Surrogate-model predictions for materials that may not exist (not simulated directly).

NaNbTe2 (space group R3m, no. 160) was studied in ML-r2SCAN and r2SCAN+rVV10, where its static k value equals 16.7.

BaCa2C3O9 (space group Pmmn) was studied in ML-HSE06, where its estimated E_gap equals 6.82 eV.

The (0 1 0) facet of CdSe2 (space group Pnnm, no. 58) (from the bulk band edges) was studied in ML-HSE06, where its E_vac − E_VBM equals 5.31 eV.

The (0 1 0) facet of C12H8Cl2FeN4 (space group Pnnm, no. 58) (from the bulk band edges) was studied in ML-HSE06, where its E_vac − E_VBM equals 6.01 eV.

Within ML-r2SCAN+rVV10, RuAl(110) on PbO(001) (remark: this method failed a lab check) is found to have a work of separation (WoS) of 0.98 J/m^2.

ZnSiAs2(110) on a BaHBr(001) substrate was studied in ML-r2SCAN+rVV10 with HSE06 band edges, where its hole barrier from ZnSiAs2 into BaHBr equals 1.10 eV.

Tl5CeS4 (space group C2/m, no. 12) was studied in ML-r2SCAN, where its shear modulus equals 9.4 GPa.

The (1 1 -1) facet of Na2CoO2 (space group C2/m, no. 12) was studied in ML-r2SCAN, where its E_surf equals 0.48 J/m^2.

The (1 0 5) facet of Ca5Au3 (space group I4/mcm, no. 140) was studied in ML-r2SCAN, where its vacuum work function equals 2.89 eV.

a β-AlInxGa1−xO3 (x = 0.5)/β-(AlxIn1−x)2O3 (x = 0.75) heterostructure, strained to β-AlIn0.5Ga0.5O3 (001) was studied in an ML model of a dielectric-dependent hybrid + SOC (remark: this method failed a lab check), where its hole barrier from β-AlIn0.5Ga0.5O3 into β-Al1.5In0.5O3 equals 0.27 eV.

Within ML-r2SCAN, ScAl7SiAgRu (space group R-3, no. 148) is found to have a shear modulus of 61 GPa.

Within an ML model of the study of adsorption in HSE06 (starting from r2SCAN's structures), the (11-20) facet of Ni2Co2Ge (space group P3m1, no. 156) is found to have a hydrogen adsorption energy calculated with the HSE06 hybrid functional of -0.75 eV.